# Learned estimates of DFT results for possibly hypothetical materials

Y₃Ce₃La₃N₁₀ (space group Pm, #6) / ML-r2SCAN / ε_inf 9.1
GeNbCl₆ (space group R-3, #148) / ML-HSE06, on the structure from r2SCAN+U / ε_inf 4.70
SnBa₃B₈O₁₆ (space group P-3, #147) / ML-r2SCAN / ε_inf 2.99
MnKBr3 (space group Pnma) / ML-HSE06 / ε_inf 3.29
K₃As₄N₃ (space group R3, #146) / ML-r2SCAN / electronic dielectric permittivity εel (r2SCAN meta-GGA) 3.84
AlTi₃TaBa₂N₈ (space group I2₁2₁2₁, #24) / ML-HSE06 / ε_inf 6.26
CuC₄N₆ (space group P4₂/mnm, #136) / ML-r2SCAN and HSE06 / ε_inf 2.75
BaAl2O4 (space group Ama2) / ML-HSE06 / ε_inf 2.75
MoCs₂O₂S₂ (space group C2/c, #15) / ML-HSE06 / ε_inf 3.20
AlZn₂PN₄ (space group I-4, #82) / ML-r2SCAN / ε_inf 4.84
VAg₂KSe₄ (space group Ama2, #40) / ML-r2SCAN / electronic dielectric permittivity εel (r2SCAN meta-GGA) 6.33
Na₄SiSe₄ (space group Pnma, #62) / ML-HSE06, on the structure from r2SCAN / high-frequency dielectric constant (HSE06) 3.88
BaCa2O6 (space group P-31m) / ML-HSE06 / ε_inf 2.97
Ba2NiTa2O8 (space group C2/c) / ML-HSE06 / ε_inf 3.94
Cd₃MnGe₃P₁₀ (space group P1, #1) / ML-HSE06 / ε_inf 11.3
SnCa₂GeO₆ (space group C2/c, #15) / ML-HSE06 / ε_inf 3.46
AlI₃O₉ (space group P6₃, #173) / ML-r2SCAN / ε_inf 3.66
Cu₃CaO₆H₆Cl₂ (space group R-3m, #166) / ML-r2SCAN+U and HSE06 / ε_inf 3.06
Si6WSe3S6O6 (space group P1) / ML-HSE06 / ε_inf 3.63
Y2Ta2TiPbO12 (space group Pna21) / ML-r2SCAN / electronic dielectric permittivity εel (r2SCAN meta-GGA) 5.16
AuNaF₄ (space group Immm, #71) / ML-HSE06 / ε_inf 2.35
Ag2SnBiSbSe5 (space group P1) / ML-r2SCAN / ε_inf 16.3
C₁₃H₈Cu₂N₃O₄ (space group Cc, #9) / ML-HSE06 / ε_inf 3.16
Hg₃Sn₂K₂Se₂S₆ (space group P-1, #2) / ML-HSE06 / ε_inf 5.16